1. ZrPd3/AlN(000-1) Schottky junction: ML-DFT-r2SCAN interface energy 2.0 J/m²
2. InSeS (space group P21/c), (110) surface: ML-r2SCAN+rVV10 ionization potential (IP) 5.8 eV
3. Ti2CaO5 (space group Pmmn, #59): ML-DFT-r2SCAN low-frequency dielectric constant 13
4. rutile-structured SiO2(100)/Ti(0001) interface: ML-r2SCAN+rVV10 (remark: this method failed a lab check) interfacial cleavage energy 1.8 J/m²
5. Ga8NiCo(001) surface (space group I4/mmm, #139): ML-DFT-r2SCAN surface energy 0.9 J/m²
6. MnHg2Sb2 (space group P-3m1): ML-DFT-r2SCAN bulk elastic modulus 35 GPa
7. TeO2(101)/Pd(001) interface: ML-r2SCAN+rVV10 with HSE06 band edges n-type Schottky barrier height 1.9 eV
8. FeIrRhS4 (space group Imma): ML-DFT-r2SCAN estimated band gap Eg 0.3 eV
9. amorphous Cr51Hf49 oxide: ML-r2SCAN+rVV10 (remark: a learned potential made the glass) Young's modulus of elasticity 80 GPa
10. cubic HoHg(100) on top of cubic ZnTe(110): ML-r2SCAN+rVV10 with HSE06 band edges (remark: this method failed a lab check; 4f levels left out) n-type Schottky barrier height 0.8 eV
11. In2AgLa3 (space group P4/mmm, #123), neutral Ag monovacancy, Ag-rich conditions: ML-DFT-r2SCAN formation energy E_f 0.8 eV
12. amorphous P0.6Ga0.4O2.1 on GaN: ML-r2SCAN with hybrid band edges (remark: a learned potential made the glass; this method failed a lab check) conduction-edge offset (barrier for electrons) 3.2 eV
13. Bi2As2S7 (space group P21, #4): ML-r2SCAN+rVV10 electron effective mass 0.9 m_0
14. amorphous Si0.76Ge0.24Ox: ML-DFT-r2SCAN (remark: a learned potential made the glass) static dielectric constant 4.2
15. amorphous Ge38Sn17Se45: ML-r2SCAN with HSE06's shift (remark: a learned potential made the glass; this method failed a lab check) estimated band gap energy by the Tauc method 0.7 eV
16. B-ended ScB2(11−21)/Ni(111) interface: ML-r2SCAN+rVV10 (remark: this method failed a lab check) interfacial cleavage energy 4.6 J/m²
17. Ca2TaWN5 (space group Cmc21): ML-r2SCANh estimated band gap Eg 2.6 eV
18. InBiO3 (space group Pnma, #62): ML-DFT-r2SCAN optical permittivity ε_opt 5.8
19. Pd7Mo (space group P-6m2, #187), Pd diffusion via vacancies, path: the easiest: ML-r2SCAN on a learned potential's paths migration energy ΔEm 0.9 eV
20. C12H9IY2O2Ru (space group P-1, #2): ML-r2SCAN+rVV10 electron effective mass 5 m_0
21. rhombohedral TeO3(01-12)/cubic CsBr(110) junction: ML-r2SCAN+rVV10 with HSE06 band edges VBO (TeO3 relative to CsBr) -2.2 eV
22. LaIr5 on ZnO(000-1): ML-DFT-r2SCAN interface energy -1.6 J/m²
23. ZrMgN2 (space group I-42d, #122), neutral Zr monovacancy, Zr-rich conditions: ML-DFT-r2SCAN formation energy E_f 10.5 eV
24. BeSe(110) surface (space group F-43m, #216): ML-r2SCAN+rVV10 ionization potential (IP) 6.3 eV
25. amorphous silicon scandium oxynitride (Si0.57Sc0.43O1.066N0.479): ML-DFT-r2SCAN (remark: a learned potential made the glass) formation energy per atom (ΔEf) -2.6 eV atom⁻¹
26. Al2InSb3 (space group Cc, #9), Tb replacing In, Δμ at the growth limit of lowest defect ΔHf: ML-r2SCAN+rVV10 with HSE06 band edges (remark: further charges may be stable) formation energy (EF = Eg/2) 2.1 eV
27. Sc9Ge3Bi4Au3S6 (space group Pmm2, #25): ML-DFT (LDA) estimated band gap Eg 0.0 eV
28. ZnPd2Ca2(110) surface (space group C2/c, #15): ML-DFT-r2SCAN surface energy 0.9 J/m²
29. Pb(OH)Cl (space group Pnma): ML-DFT-r2SCAN (remark: without LO-TO splitting) highest phonon wavenumber at q = 0 (without LO–TO splitting) 3775 1/cm
30. Li (space group Fm-3m), dilute Ni solute: ML-DFT-r2SCAN dissolution energy from the elemental solute 0.4 eV
31. V2Ta2MgTe8 (space group Imm2, #44): ML-DFT-r2SCAN shear modulus G 26 GPa
32. BaO-ended BaSnO3(001)/Re(0001) interface: ML-r2SCAN+rVV10 (remark: this method failed a lab check) interfacial cleavage energy 0.8 J/m²